# Learned estimates of DFT results for real and hypothetical materials (not first-principles results)

According to ML-PBEsol + SOC, TaTiC2 (P4/mmm) has a room-temperature resistivity of 14 uOhm cm.

At the ML-GGA-PBEsol level, Pt4Al (I4/m) shows a room-temperature resistivity of 35 uOhm cm.

According to ML-PBEsol + SOC, Ga3Au (Pm-3n) has a room-temperature resistivity of 24 uOhm cm.

According to ML-r²SCAN, Pt3Ni4CoW4 (Pmm2) has a room-temperature resistivity of 36 uOhm cm.

According to ML-r²SCAN, Ce6La6SbSN10 (Pmmm) has a room-temperature resistivity of 88 uOhm cm.

According to ML-r²SCAN, PdV3C3 (Cmcm) has a room-temperature resistivity of 62 uOhm cm.

According to ML-PBEsol + SOC, Sn4AuAg (P2/m) has a room-temperature resistivity of 17 uOhm cm.

At the ML-GGA-PBEsol level, TiZr15Si16 (Cm) shows a room-temperature resistivity of 28 uOhm cm.

According to ML-PBEsol + SOC, BiIn2Ti3 (P4/mmm) has a room-temperature resistivity of 38 uOhm cm.

At the ML-r²SCAN level, ZnMg4Sr (Pmma) shows a room-temperature resistivity of 19 uOhm cm.

According to ML-r²SCAN, Ni2Y3PrSe2 (C2/m) has a room-temperature resistivity of 95 uOhm cm.

At the ML-PBEsol + SOC level, Lu3SeC (P2_1) shows a room-temperature resistivity of 84 uOhm cm.

According to ML-r²SCAN, Ni5Zr5Cs2N12 (P-3) has a room-temperature resistivity of 95 uOhm cm.

At the ML-PBEsol + SOC level, KFe3As2W (R-3) shows a room-temperature resistivity of 129 uOhm cm.

At the ML-r²SCAN level, Hf5ScN6 (R-3m) shows a room-temperature resistivity of 17 uOhm cm.

According to ML-r²SCAN, YbCu2SiPd13 (P4/mmm) has a room-temperature resistivity of 21 uOhm cm.

According to ML-r²SCAN, Au2V (P6/mmm) has a room-temperature resistivity of 29 uOhm cm.

At the ML-r²SCAN level, Sn2BaTlN2 (P-3m1) shows a room-temperature resistivity of 50 uOhm cm.

According to ML-GGA-PBEsol, Al2Ga2Ni3 (C2/m) has a room-temperature resistivity of 9 uOhm cm.

At the ML-r²SCAN level, YH3 (Fm-3m) shows a room-temperature resistivity of 28 uOhm cm.

According to ML-r²SCAN, NbSe (P-6m2) has a room-temperature resistivity of 28 uOhm cm.

According to ML-r²SCAN, Dy2GaPdO (P1) has a room-temperature resistivity of 78 uOhm cm.

According to ML-r²SCAN, Zn2Pd3Ba (P6/mmm) has a room-temperature resistivity of 12 uOhm cm.

At the ML-r²SCAN level, W3PdB3 (Cmcm) shows a room-temperature resistivity of 32 uOhm cm.